Learned estimates of DFT results for known or invented materials (not first-principles results)

Compound; Space group; Case; Functional; Remark; Result
HfW2/β-Ga2O3(001) Schottky contact; -; -; ML-r2SCAN with HSE06 band edges; this method failed a lab check; Schottky barrier to the conduction band 0.05 eV
In2Pa; R-3m; -; ML-r2SCAN meta-GGA; -; B_0 77 GPa
ScCo/AlN(000-1) Schottky contact; -; -; ML-r2SCAN with HSE06 band edges; this method failed a lab check; Schottky barrier to the conduction band 1.74 eV
CeB3H12; Fm-3c; -; ML-r2SCAN meta-GGA; -; m_e* 40 m_e
In2Sr3O6; I4/mmm; (211) surface plane, from the bulk band edges; ML-HSE06 hybrid DFT; -; IP 4.42 eV
stack with a mixed oxide of niobium (75%) and lanthanum (25%) between amorphous SiO2 and amorphous HfO2; -; -; ML-r2SCAN meta-GGA; "a learned potential made the glass; this method failed a lab check; the HfO2 is largely crystalline"; ΔV_T -0.280 V
H15C12N2O3; P-1; -; ML-r2SCAN+rVV10; -; hole mass 10.0 m_e
ZnIr; P63/mmc; -; ML-r2SCAN meta-GGA; -; intrinsic resistivity at 300 K 8.9 μΩ·cm